| crystal | space group | system | theory | remark | result |
|---|---|---|---|---|---|
| Mo2Si | Pnma | (210) surface | ML-DFT-r2SCAN | - | E_surf 2.43 J/m^2 |
| Ba3URu2O9 | P63/mmc | - | ML-r2SCAN+U | without LO-TO splitting | maximum zone-center phonon frequency (no LO-TO splitting) 768 1/cm |
| monoclinic CaBiAgS3 | No. 11 | - | ML-DFT-HSE06 | - | high-frequency dielectric constant 7.60 |
| trigonal Al2Si2NiAu8 | No. 164 | gold–silicon anti-site defect pair, charge: 0 | ML-DFT-r2SCAN | - | antisite pair formation energy (nearby sites) 0.58 eV |
| triclinic RbGaAs2O7 | No. 2 | gallium–rubidium anti-site defect pair, charge: 0 | ML-DFT-r2SCAN | - | antisite pair formation energy (nearby sites) 4.82 eV |
| LiTaO3 (11−20) (lithium niobate type)–Ru (0001) interface | - | - | ML-r2SCAN+rVV10 with HSE06 band edges | - | Ec − EF at the interface 1.68 eV |
| monoclinic Al7BN8 | No. 8 | (111) slab | ML-DFT-r2SCAN | - | E_surf 2.11 J/m^2 |
| CaAu5/Si (111) stack, with Ag segregation | - | - | ML-r2SCAN with HSE06 band edges | this method failed a lab check | Ec − EF at the interface 0.60 eV |